This document contains no calculations or measurements, only machine-learned estimates of what each named method would give. Some random noise has been added.

As for the complex formed by Cu on the Si site and P on the O site in quartz (SiO<sub>2</sub>) (P3<sub>2</sub>21), the binding energy (positive if they attract) (between neutral defects) with ML-estimated HSE comes out at 5.0 eV.
According to ML-estimated HSE, the binding energy (positive if they attract) (between neutral defects) for a complex of a vanadium atom occupying a tin lattice site and an interstitial molybdenum atom in α-stannous oxide (P4/nmm, No. 129) equals 0.6 eV.
Going by ML-estimated HSE, the binding energy (positive if they attract) (between neutral defects) for a pair made of an oxygen vacancy and a nickel interstitial defect in α-quartz GeO$_2$ (P3$_1$21, #152) should be 2.5 eV.
For reference, the ML-estimated HSE binding energy (positive means attraction) for neutral defects for a vacancy of Zr next to interstitial Cl in ZrSiO4 (I41/amd) is 7.25 eV.
The ML-estimated HSE result for the binding energy (positive if they attract) (between neutral defects) of a Sb(P)-Hf(In) pair in ZB InP is 0.1 eV.
We consider Al_i–As_O in o-HfO2 (#29), for which the ML-estimated HSE binding energy E_b (energy released on pairing) for neutral defects is 3.9 eV.
Based on ML-estimated HSE, the binding energy (positive if they attract) (between neutral defects) for the Al_i–Li_Zn complex in zinc-blende ZnS is estimated at 4.7 eV.
Entry for Te on O's site next to interstitial Pd in alpha-SnO (P4/nmm): ML-estimated HSE pair binding energy (neutral pair from neutral constituents, energy cost of separating the pair) = 0.1 eV.
What does ML-estimated HSE give for the pairing energy for neutral pair from neutral constituents (positive = bound) of interstitial B next to interstitial Mn in zinc-blende AlAs (F-43m)? 2.69 eV.
The ML-estimated HSE prediction for the E_bind (neutral defects, positive means attraction) of Li at an interstitial site next to Mo at an interstitial site in α-SnO is 0.6 eV.
Modelling the complex formed by a Zn vacancy defect and Se at the O position in B4 ZnO with ML-estimated HSE, one finds that the pair binding energy (positive means attraction) for neutral pair from neutral constituents is 1.32 eV.
In ML-estimated HSE, the pair binding energy (isolated defects minus complex) for neutral pair from neutral constituents associated with a defect pair of the Co interstitial and a F substitutional on O in HfO<sub>2</sub> (Pca2<sub>1</sub>) is 0.2 eV.
Next is a Re_C-Sb_C pair in cubic diamond (C), where ML-estimated HSE puts the binding energy (positive if they attract) (between neutral defects) at about 3.94 eV.
For reference, the ML-estimated HSE binding energy of the complex for neutral defects (positive if bound) for Si on Sn's site next to interstitial Ni in rutile SnO2 (P42/mnm) is 0.69 eV.
The ML-estimated HSE binding energy of the complex for neutral defects (positive means attraction) for Cr in an interstitial position neighboring Au in an interstitial position in cubic Sc$_2$O$_3$ is 2.61 eV.
With the ML-estimated HSE functional, the E_b for neutral defects (positive means attraction) for a vacancy of O next to Fe on Zr's site in HfZrO4 (Pc, an ordered alloy) works out to about 4.2 eV.
ML-estimated HSE predicts the pair binding energy (neutral charge states, negative if unbound) for Cd substituting for Mo directly beside a single Na atom replacing Mo in ML MoSe2 to be 1.00 eV.
